Machine-learning estimates, not calculations

- rhombohedral RbSmSe2 (10-14)/cubic ZnS (110) interface: surrogate r2SCAN+rVV10 work of separation 0.37 J/m²
- B2 PrCd (111)/hexagonal NbSi2 (0001) interface: surrogate r2SCAN+rVV10 work of separation 2.5 J/m²
- Pm-3m RuAl(100) on R-3m KErS2(0001): surrogate r2SCAN+rVV10 (remark: this method failed a lab check: work of separation) work of separation 0.64 J/m²
- hexagonal MoP (10-11)/hexagonal TaSi2 (10-10) interface: surrogate r2SCAN+rVV10 work of separation 3.28 J/m²
- orthorhombic AuSn4 (010)/tetragonal TiAl (001) interface: surrogate r2SCAN+rVV10 work of separation 3.57 J/m²
- tetragonal Ta2Se (001)/cubic V3Sb (100) interface: surrogate r2SCAN+rVV10 work of separation 1.72 J/m²
- Imma BaAg2(112) on Fm-3m Ir(100): surrogate r2SCAN+rVV10 work of separation 2.98 J/m²
- P63/mmc PdTe(0001) on P42/mnm MgF2(100): surrogate r2SCAN+rVV10 (remark: this method failed a lab check: work of separation) work of separation 0.23 J/m²
- rhombohedral As (0001)/trigonal Ti2O (10-10) interface: surrogate r2SCAN+rVV10 work of separation 3.21 J/m²
- orthorhombic LaLuO3 (100)/orthorhombic BiInO3 (010) interface: surrogate r2SCAN+rVV10 work of separation 2.27 J/m²
- Pmmn Ag3Sn(100) on Fm-3m Ag(100): surrogate r2SCAN+rVV10 work of separation 1.96 J/m²
- hexagonal HfB2 (10-11)/cubic TiRu (100) interface: surrogate r2SCAN+rVV10 work of separation 4.8 J/m²
- cubic HoTl (110)/cubic BaF2 (111) interface: surrogate r2SCAN+rVV10 (remark: this method failed a lab check: work of separation) work of separation 0.8 J/m²
- P4/mmm TiAl(110) on Pbca ZnSb(100): surrogate r2SCAN+rVV10 (remark: this method failed a lab check: work of separation) work of separation 1.69 J/m²
- Mo (110) on Y-terminated YB2 (11−21): surrogate r2SCAN+rVV10 (remark: this method has passed no lab check, and failed one on pairs that react) work of separation 2.4 J/m²
- Pnnm NiSb2(110) on Pm-3m TiIr3(110): surrogate r2SCAN+rVV10 work of separation 3.86 J/m²
- cubic CaS (100)/tetragonal BaCu2O2 (001) interface: surrogate r2SCAN+rVV10 work of separation 1.48 J/m²
- MgCu2-type YPt2 (110)/cubic ScB12 (110) interface: surrogate r2SCAN+rVV10 work of separation 4.04 J/m²
- tetragonal Ni2B (211)/hexagonal WC (10-11) interface: surrogate r2SCAN+rVV10 work of separation 4.79 J/m²
- P63/mmc La(0001) on Fm-3m PbTe(110): surrogate r2SCAN+rVV10 (remark: this method failed a lab check: work of separation) work of separation 1.6 J/m²
- Cr (110) on Sn-terminated Ti2SnC (0001): surrogate r2SCAN+rVV10 (remark: this method has passed no lab check, and failed one on pairs that react) work of separation 3.1 J/m²
- I4/m Nb5Te4(110) on Fm-3m CaS(100): surrogate r2SCAN+rVV10 (remark: this method failed a lab check: work of separation) work of separation 0.32 J/m²
- orthorhombic Ir2Si (010)/cubic CdSe (110) interface: surrogate r2SCAN+rVV10 (remark: this method failed a lab check: work of separation) work of separation 1.3 J/m²
- P6/mmm TaB2(0001) on I4/mcm V5Si3(101): surrogate r2SCAN+rVV10 work of separation 5.02 J/m²